Surrogate-model predictions

{"compound": "HfZrO4", "space_group": "Pc", "system": "one Si atom in place of a host Zr atom in the first coordination shell of the Ta_Hf substitutional defect, an ordered alloy", "method": "ML-HSE06", "binding energy of the pair in charge state -4 [eV]": -0.07}
{"compound": "AlN", "system": "Re_Al + V_Al complex with charge +1, wurtzite", "method": "ML-predicted HSE06", "migration energy [eV]": 3.35}
{"compound": "4H-SiC", "space_group": "P63mc", "system": "Cl on the Si site next to interstitial H", "method": "ML-estimated HSE06", "remark": "shallow levels aren't counted", "+2/+1 level relative to the VBM [eV]": 1.43}
{"compound": "monoclinic HfO2", "space_group": "P21/c", "system": "1NN complex of Se on the O sublattice with interstitial H", "method": "estimated HSE06", "remark": "shallow levels aren't counted", "+3/+1 level below the conduction band minimum [eV]": 4.05}
{"compound": "zinc-blende SiGe", "space_group": "F-43m", "system": "Pt on Ge's site next to interstitial Na, an ordered alloy", "method": "ML-predicted HSE06", "remark": "shallow levels aren't counted", "thermodynamic 0/-1 level above the valence band [eV]": 0.67}
{"compound": "2H-WSe2", "space_group": "P63/mmc", "system": "W substituting for Se as a nearest neighbour of a single Ca atom replacing W", "method": "ML-HSE06", "binding energy for Ca_W(-3) + W_Se(0) → Ca_W–W_Se(-3) [eV]": 0.06}
{"compound": "C", "space_group": "Fd-3m", "system": "N_i defect with the C_i defect as its nearest neighbour", "method": "surrogate HSE06", "remark": "shallow levels aren't counted", "transition level above valence band (+1/0) [eV]": 1.53}
{"compound": "wurtzite BeO", "system": "single La atom replacing Be with one W atom in place of a host Be atom as its nearest neighbour", "method": "ML-predicted HSE06", "remark": "shallow levels aren't counted", "location of ε(0/-1) above the valence band edge [eV]": 7.35}